Properties predicted by machine learning for real and hypothetical materials (not first-principles results)

Within ML-HSE06 hybrid DFT, MgSrTe2(100) surface (No. 115) (from the bulk band edges) is found to have an ionisation energy of 5.59 eV. Within ML-r2SCAN meta-GGA, Ba4YAsS8(010) surface (No. 65) (from the bulk band edges) is found to have an ionisation energy of 4.28 eV. Within ML-HSE06 hybrid DFT, the (132) surface of MgAl2SnP4 (I-4) (from the bulk band edges) is found to have an ionisation energy of 5.97 eV. Within ML-r2SCAN meta-GGA, the (110) surface of BiYO4 (P2/c) (from the bulk band edges) is found to have an ionisation energy of 6.71 eV. Within ML-HSE06 hybrid DFT, the (001) surface of Sr2NiF6 (I4/mmm) (from the bulk band edges) is found to have an ionisation energy of 7.95 eV. Within ML-HSE06 hybrid DFT, NbO2(010) surface (No. 14) (from the bulk band edges) is found to have an ionisation energy of 5.58 eV. Within ML-HSE06 hybrid DFT, Sr4TeSe2S(1-10) surface (No. 1) (from the bulk band edges) is found to have an ionisation energy of 4.89 eV. The (011) surface of KNa5P2 (Immm) (from the bulk band edges) was studied in ML-r²SCAN+rVV10, where its ionisation energy equals 2.38 eV. Within ML-HSE06 hybrid DFT, SbBr5(110) surface (No. 15) (from the bulk band edges) is found to have an ionisation energy of 7.72 eV. The (011) surface of ZnSeO4 (P-1) (from the bulk band edges) was studied in ML-HSE06 hybrid DFT, where its ionisation energy equals 9.64 eV. Within ML-HSE06 hybrid DFT, Nd4Si2O7S3(112) surface (No. 141) (from the bulk band edges) (remark: 4f levels left out) is found to have an ionisation energy of 5.40 eV. Within ML-r²SCAN+rVV10, C16H15BrN2OS2(1-11) surface (No. 2) (from the bulk band edges) is found to have an ionisation energy of 5.46 eV.